Wherever a method is named below, the value is a machine-learned estimate of what it would give, not a calculation or measurement. Some random noise has been added.

Question: For Si containing S at an interstitial site attached to a vacant site bordered by two As in substitutional positions, what is the sequential binding energy (energy with which the preformed neutral cluster holds one further neutral interstitial) in estimated HSE06? Answer: about 3.4 eV.
When a defect pair in SiGe (F-43m) with the Ag_i defect next to Hf at an interstitial site is treated with estimated HSE06, the binding energy (cost of moving the two defects far apart, all species neutral) is 1.20 eV.
Result for a complex of Pt on the Ge sublattice and a single Ge vacancy at nearest-neighbour separation in SiGe, estimated HSE06 level, pair binding energy (energy of the isolated neutral defects minus that of the neutral pair): about 1.9 eV.
For the interstitial-to-cluster binding energy of one Fe atom in an interstitial position held at a dopant-vacancy complex of composition MgV in Ge (remark: all defects neutral), estimated HSE06 yields 2.56 eV.
For the Li_i defect bound to the BV complex in germanium, the estimated HSE06 attachment energy (one extra neutral interstitial joining a neutral cluster, positive if bound) is 2.7 eV.
The interstitial trapping energy (energy before capture minus energy after, neutral charge states throughout) for the complex formed when an extra Ru atom between lattice sites joins the P4V complex in Ge (Fd-3m), according to estimated HSE06, is about 3.7 eV.
The value we adopt for the estimated HSE06 incremental interstitial binding energy of the Na_i defect held at a vacancy with two Zn on neighbouring lattice sites in Ge (remark: all defects neutral) is about 1.8 eV.
Using estimated HSE06, we find that the pair binding energy for Ca substituting for Si paired with the Ta_i defect at nearest-neighbour distance in SiGe, ordered as zinc blende (the real alloy is random) (remark: all defects neutral) is about 2.34 eV.
